| formula | theory | shortest distance across the interface [Å] |
|---|---|---|
| nickel monoaluminide (110) (Pm-3m) grown on BaMg2P2 (10-11) (P-3m1), coincidence cell 3 | ML-r²SCAN+rVV10 | 2.39 |